Machine-learning estimates, not calculations

silicon, gold at a silicon site beside aluminum substituting for silicon by ML-HSE06 (remark: shallow levels aren't counted) => 0/-1 level relative to the VBM 0.61 eV
zinc-blende GaSb, Li at an interstitial site directly beside one K atom in an interstitial position by estimated HSE06 (remark: shallow levels aren't counted) => transition level above valence band (+2/0) 0.66 eV
2H-WS2, V_S-Cl_i pair by ML-HSE06 (remark: shallow levels aren't counted) => position of the +1/0 level above the VBM 0.37 eV
monoclinic ZrO2 (P21/c), C substituting for O in the first coordination shell of Cr at an interstitial site by ML-HSE06 (remark: shallow levels aren't counted) => transition level for +7/+6 relative to the VBM 2.01 eV
hafnon, HfSiO4, nearest-neighbor pair of a missing Si atom and W replacing a Hf atom by ML-predicted HSE06 (remark: shallow levels aren't counted) => transition level above valence band (-4/-5) 6.99 eV
β-Ga2O3, nearest-neighbour configuration of B at a site normally held by Ga and a single Fe atom replacing Ga by ML-estimated HSE06 (remark: shallow levels aren't counted) => +1/0 level, VBM-referenced 0.8 eV
hexagonal GaN, substitutional Cl on the N site next to the Ga monovacancy by ML-predicted HSE06 (remark: shallow levels aren't counted) => transition level above valence band (+2/+1) 0.46 eV
germanium, Si on the Ge sublattice as a nearest neighbour of an extra Cl atom between lattice sites by estimated HSE06 (remark: shallow levels aren't counted) => +1/0 ionization level above the VBM 0.7 eV